Within ML-HSE06 with spin–orbit coupling, the interface of Si$_{1-x}$Ge$_{x}$ (x = 0.90625) with GaAs on a (001) GaAs substrate (remark: this method failed a lab check) is found to have a barrier height for electrons going from Si$_{0.09375}$Ge$_{0.90625}$ to GaAs of -0.01 eV.
the interface of In$_{0.1875}$Al$_{0.125}$Ga$_{0.6875}$As$_{0.5}$P$_{0.5}$ with AlAs$_{1-x}$P$_{x}$ (x = 0.4375) on a (001) GaAs substrate was studied in ML-HSE06 with spin–orbit coupling (remark: this method failed a lab check), where its barrier height for electrons going from In$_{0.1875}$Al$_{0.125}$Ga$_{0.6875}$As$_{0.5}$P$_{0.5}$ to AlAs$_{0.5625}$P$_{0.4375}$ equals -0.30 eV.
the interface of In$_{0.3125}$Al$_{0.4375}$Ga$_{0.25}$P with In$_{0.0625}$Al$_{0.3125}$Ga$_{0.625}$As$_{0.5}$P$_{0.5}$ on a (001) GaAs substrate was studied in ML-HSE06 with spin–orbit coupling (remark: this method failed a lab check), where its barrier height for electrons going from In$_{0.3125}$Al$_{0.4375}$Ga$_{0.25}$P to In$_{0.0625}$Al$_{0.3125}$Ga$_{0.625}$As$_{0.5}$P$_{0.5}$ equals 0.16 eV.
the interface of AlSb with Al$_{x}$Ga$_{1-x}$Sb (x = 0.6875) on a (001) In$_{0.4375}$Al$_{0.5625}$Sb substrate was studied in ML-HSE06 with spin–orbit coupling (remark: this method failed a lab check), where its barrier height for electrons going from AlSb to Al$_{0.6875}$Ga$_{0.3125}$Sb equals -0.07 eV.
In0.5Ga0.5As/GaAs0.625P0.375 on GaAs(001) was studied in ML-HSE06 with spin–orbit coupling (remark: this method failed a lab check), where its barrier height for electrons going from In$_{0.5}$Ga$_{0.5}$As to GaAs$_{0.625}$P$_{0.375}$ equals 0.56 eV.
Within ML-HSE06 with spin–orbit coupling, the interface of InAs$_{1-x}$Sb$_{x}$ (x = 0.125) with In$_{0.5}$Ga$_{0.5}$As$_{0.875}$Sb$_{0.125}$ on a (001) GaSb substrate (remark: this method failed a lab check) is found to have a barrier height for electrons going from InAs$_{0.875}$Sb$_{0.125}$ to In$_{0.5}$Ga$_{0.5}$As$_{0.875}$Sb$_{0.125}$ of 0.08 eV.
Within ML-HSE06 with spin–orbit coupling, In0.1875Al0.8125N/ZnO on Al0.1875Ga0.8125N(0001) (remark: this method failed a lab check) is found to have a barrier height for electrons going from In$_{0.1875}$Al$_{0.8125}$N to ZnO of -0.70 eV.
the interface of AlAs$_{1-x}$Sb$_{x}$ (x = 0.125) with Al$_{0.875}$Ga$_{0.125}$As$_{0.9375}$P$_{0.0625}$ on a (001) GaAs substrate was studied in ML-HSE06 with spin–orbit coupling (remark: this method failed a lab check), where its barrier height for electrons going from AlAs$_{0.875}$Sb$_{0.125}$ to Al$_{0.875}$Ga$_{0.125}$As$_{0.9375}$P$_{0.0625}$ equals 0.09 eV.
the interface of CdS$_{1-x}$Te$_{x}$ (x = 0.375) with In$_{0.0625}$Al$_{0.9375}$As$_{0.0625}$P$_{0.1875}$Sb$_{0.75}$ on a (001) GaSb substrate was studied in ML-HSE06 with spin–orbit coupling (remark: this method failed a lab check), where its barrier height for electrons going from CdS$_{0.625}$Te$_{0.375}$ to In$_{0.0625}$Al$_{0.9375}$As$_{0.0625}$P$_{0.1875}$Sb$_{0.75}$ equals 0.82 eV.
Within ML-HSE06 with spin–orbit coupling, the interface of Si$_{1-x}$Ge$_{x}$ (x = 0.84375) with Si$_{1-x}$Sn$_{x}$ (x = 0.0625) on a (110) GaAs substrate (remark: this method failed a lab check) is found to have a barrier height for electrons going from Si$_{0.15625}$Ge$_{0.84375}$ to Si$_{0.9375}$Sn$_{0.0625}$ of -0.37 eV.
Within ML-HSE06 with spin–orbit coupling, the interface of Zn$_{x}$Cd$_{1-x}$Se (x = 0.4375) with ZnS on a (001) GaAs substrate (remark: this method failed a lab check) is found to have a barrier height for electrons going from Zn$_{0.4375}$Cd$_{0.5625}$Se to ZnS of 0.67 eV.
Within ML-HSE06 with spin–orbit coupling, Al0.0625Ga0.9375As0.5625Sb0.4375/In0.125Ga0.875P on GaP(001) (remark: this method failed a lab check) is found to have a barrier height for electrons going from Al$_{0.0625}$Ga$_{0.9375}$As$_{0.5625}$Sb$_{0.4375}$ to In$_{0.125}$Ga$_{0.875}$P of 0.25 eV.
Within ML-HSE06 with spin–orbit coupling, the interface of In$_{0.375}$Ga$_{0.625}$As$_{0.6875}$Sb$_{0.3125}$ with Hg$_{x}$Cd$_{1-x}$S (x = 0.3125) on a (110) InP substrate (remark: this method failed a lab check) is found to have a barrier height for electrons going from In$_{0.375}$Ga$_{0.625}$As$_{0.6875}$Sb$_{0.3125}$ to Hg$_{0.3125}$Cd$_{0.6875}$S of -0.42 eV.
Within ML-HSE06 with spin–orbit coupling, the interface of In$_{x}$Ga$_{1-x}$As (x = 0.5) with ZnSe$_{1-x}$Te$_{x}$ (x = 0.1875) on a (001) GaSb substrate (remark: this method failed a lab check) is found to have a barrier height for electrons going from In$_{0.5}$Ga$_{0.5}$As to ZnSe$_{0.8125}$Te$_{0.1875}$ of 0.70 eV.
In0.0625Al0.875Ga0.0625As/GaAs0.8125Sb0.1875 on Al0.125Ga0.875P(001) was studied in ML-HSE06 with spin–orbit coupling (remark: this method failed a lab check), where its barrier height for electrons going from In$_{0.0625}$Al$_{0.875}$Ga$_{0.0625}$As to GaAs$_{0.8125}$Sb$_{0.1875}$ equals 0.26 eV.
the interface of Cd$_{0.3125}$Mg$_{0.6875}$S$_{0.5625}$Te$_{0.4375}$ with CdSe$_{1-x}$Te$_{x}$ (x = 0.3125) on a (110) GaSb substrate was studied in ML-HSE06 with spin–orbit coupling (remark: this method failed a lab check), where its barrier height for electrons going from Cd$_{0.3125}$Mg$_{0.6875}$S$_{0.5625}$Te$_{0.4375}$ to CdSe$_{0.6875}$Te$_{0.3125}$ equals -0.69 eV.
Within ML-HSE06 with spin–orbit coupling, the interface of AlSb with In$_{x}$Al$_{1-x}$P (x = 0.5625) on a (001) In$_{0.25}$Al$_{0.75}$As substrate (remark: this method failed a lab check) is found to have a barrier height for electrons going from AlSb to In$_{0.5625}$Al$_{0.4375}$P of 0.00 eV.
InAs0.5625P0.4375/In0.8125Ga0.1875As0.5P0.5 on InP(001) was studied in ML-HSE06 with spin–orbit coupling (remark: this method failed a lab check), where its barrier height for electrons going from InAs$_{0.5625}$P$_{0.4375}$ to In$_{0.8125}$Ga$_{0.1875}$As$_{0.5}$P$_{0.5}$ equals 0.07 eV.
Within ML-HSE06 with spin–orbit coupling, the interface of Al$_{0.9375}$Ga$_{0.0625}$As$_{0.3125}$Sb$_{0.6875}$ with Zn$_{0.8125}$Cd$_{0.1875}$S$_{0.75}$Se$_{0.25}$ on a (001) GaAs substrate (remark: this method failed a lab check) is found to have a barrier height for electrons going from Al$_{0.9375}$Ga$_{0.0625}$As$_{0.3125}$Sb$_{0.6875}$ to Zn$_{0.8125}$Cd$_{0.1875}$S$_{0.75}$Se$_{0.25}$ of -0.11 eV.
the interface of Al$_{x}$Ga$_{1-x}$N (x = 0.75) with In$_{0.0625}$Al$_{0.1875}$Ga$_{0.75}$N on a (10$\bar{1}$0) GaN substrate was studied in ML-HSE06 with spin–orbit coupling (remark: this method failed a lab check), where its barrier height for electrons going from Al$_{0.75}$Ga$_{0.25}$N to In$_{0.0625}$Al$_{0.1875}$Ga$_{0.75}$N equals -0.75 eV.
Within ML-HSE06 with spin–orbit coupling, the interface of Si$_{1-x}$Ge$_{x}$ (x = 0.90625) with AlP on a (001) In$_{0.625}$Ga$_{0.375}$As$_{0.5}$Sb$_{0.5}$ substrate (remark: this method failed a lab check) is found to have a barrier height for electrons going from Si$_{0.09375}$Ge$_{0.90625}$ to AlP of 0.18 eV.
the interface of ZnSe with Al$_{x}$Ga$_{1-x}$Sb (x = 0.3125) on a (110) Zn$_{0.25}$Mg$_{0.75}$S substrate was studied in ML-HSE06 with spin–orbit coupling (remark: this method failed a lab check), where its barrier height for electrons going from ZnSe to Al$_{0.3125}$Ga$_{0.6875}$Sb equals -0.11 eV.
Within ML-HSE06 with spin–orbit coupling, the interface of AlAs$_{1-x}$P$_{x}$ (x = 0.75) with In$_{x}$Al$_{1-x}$Sb (x = 0.1875) on a (110) InSb substrate (remark: this method failed a lab check) is found to have a barrier height for electrons going from AlAs$_{0.25}$P$_{0.75}$ to In$_{0.1875}$Al$_{0.8125}$Sb of 1.25 eV.
the interface of In$_{0.125}$Al$_{0.3125}$Ga$_{0.5625}$N with In$_{0.25}$Al$_{0.6875}$Ga$_{0.0625}$N on a (0001) GaN substrate was studied in ML-HSE06 with spin–orbit coupling (remark: this method failed a lab check), where its barrier height for electrons going from In$_{0.125}$Al$_{0.3125}$Ga$_{0.5625}$N to In$_{0.25}$Al$_{0.6875}$Ga$_{0.0625}$N equals 0.06 eV.